Output of a DFT surrogate (not first-principles results):

## As10Co4Cr3O14S21Sr3 (space group P-1)
ML-r2SCAN+U results
mass-specific isochoric heat capacity at 298 K: 0.502 J g⁻¹ K⁻¹

## La4N5Sc (space group Imm2)
ML-r²SCAN results
mass-specific isochoric heat capacity at 298 K: 0.323 J g⁻¹ K⁻¹

## IrTaZn (space group P-62m)
ML-r²SCAN results
mass-specific isochoric heat capacity at 298 K: 0.163 J g⁻¹ K⁻¹

## Mg2Zn5Hg3S10 (space group C222)
ML-r2SCAN+rVV10 results
mass-specific isochoric heat capacity at 298 K: 0.346 J g⁻¹ K⁻¹

## B6BrLi3O10 (space group R3m)
ML-r²SCAN results
mass-specific isochoric heat capacity at 298 K: 0.798 J g⁻¹ K⁻¹

## NaBSi2O6 (space group C2/c)
ML-r²SCAN results
mass-specific isochoric heat capacity at 298 K: 0.797 J g⁻¹ K⁻¹

## Tl3TaSe4 (thallium tantalum selenide) (space group I-43m)
ML-r2SCAN+rVV10 results
mass-specific isochoric heat capacity at 298 K: 0.174 J g⁻¹ K⁻¹

## ZnSeO4 (zinc selenate) (space group Pnma)
ML-r²SCAN results
mass-specific isochoric heat capacity at 298 K: 0.530 J g⁻¹ K⁻¹

## P2S8Zn3 (space group P-3m1)
ML-r2SCAN+rVV10 results
mass-specific isochoric heat capacity at 298 K: 0.541 J g⁻¹ K⁻¹

## NiInV4Se8 (space group F-43m)
ML-r²SCAN results
mass-specific isochoric heat capacity at 298 K: 0.323 J g⁻¹ K⁻¹

## Ba12MnGa3Fe18O45 (space group P-1)
ML-r2SCAN+U results
mass-specific isochoric heat capacity at 298 K: 0.436 J g⁻¹ K⁻¹

## Be4Cu2K2S7SeSn (space group P2/c)
ML-r²SCAN results
mass-specific isochoric heat capacity at 298 K: 0.550 J g⁻¹ K⁻¹

## MnO6TeTi2 (space group R3)
ML-r2SCAN+U results
mass-specific isochoric heat capacity at 298 K: 0.522 J g⁻¹ K⁻¹

## Fe5O36Sb6Se6Tl3 (space group R-3)
ML-r²SCAN results
mass-specific isochoric heat capacity at 298 K: 0.395 J g⁻¹ K⁻¹

## VAl (space group Pmma)
ML-r²SCAN results
mass-specific isochoric heat capacity at 298 K: 0.558 J g⁻¹ K⁻¹

## Ba2SiS4 (barium orthothiosilicate) (space group Pnma)
ML-r2SCAN+rVV10 results
mass-specific isochoric heat capacity at 298 K: 0.360 J g⁻¹ K⁻¹

## GdK3MnNpSe6 (space group P-1)
ML-r2SCAN+rVV10 results
mass-specific isochoric heat capacity at 298 K: 0.280 J g⁻¹ K⁻¹

## AsH3O4 (space group P2_1/c)
ML-r2SCAN+rVV10 results
mass-specific isochoric heat capacity at 298 K: 0.724 J g⁻¹ K⁻¹

## F6GaMo (space group R-3)
ML-r2SCAN+U results
mass-specific isochoric heat capacity at 298 K: 0.589 J g⁻¹ K⁻¹

## NaScSe2 (space group R-3m)
ML-r2SCAN+rVV10 results
mass-specific isochoric heat capacity at 298 K: 0.417 J g⁻¹ K⁻¹

## GaInS4Sr (space group P4/nbm)
ML-r²SCAN results
mass-specific isochoric heat capacity at 298 K: 0.399 J g⁻¹ K⁻¹

## Au2F8Mg (space group P2_1/c)
ML-r²SCAN results
mass-specific isochoric heat capacity at 298 K: 0.401 J g⁻¹ K⁻¹

## MoO6Sr2Zr (space group P2_1/c)
ML-r2SCAN+U results
mass-specific isochoric heat capacity at 298 K: 0.442 J g⁻¹ K⁻¹

## Au4Pd3 (space group C2/m)
ML-r²SCAN results
mass-specific isochoric heat capacity at 298 K: 0.153 J g⁻¹ K⁻¹

## PtZrSi2O7 (space group C2)
ML-r²SCAN results
mass-specific isochoric heat capacity at 298 K: 0.404 J g⁻¹ K⁻¹

## Ruddlesden-Popper MnO4Sr2
ML-r2SCAN+U results
mass-specific isochoric heat capacity at 298 K: 0.483 J g⁻¹ K⁻¹

## NaLi2Sb (space group Fm-3m)
ML-r²SCAN results
mass-specific isochoric heat capacity at 298 K: 0.565 J g⁻¹ K⁻¹

## Ba3C5F2O15Sm2 (space group C2/m)
ML-r²SCAN results
mass-specific isochoric heat capacity at 298 K: 0.431 J g⁻¹ K⁻¹

## TeS2 (tellurium disulfide) (space group C2)
ML-r2SCAN+rVV10 results
mass-specific isochoric heat capacity at 298 K: 0.360 J g⁻¹ K⁻¹

## K4NpO12U3 (space group Im-3m)
ML-r2SCAN+U results
mass-specific isochoric heat capacity at 298 K: 0.334 J g⁻¹ K⁻¹

## Na2BeF4 (space group Pnma)
ML-r2SCAN+rVV10 results
mass-specific isochoric heat capacity at 298 K: 1.04 J g⁻¹ K⁻¹

## Fe19O32Zn4 (space group Cm)
ML-r2SCAN+U results
mass-specific isochoric heat capacity at 298 K: 0.575 J g⁻¹ K⁻¹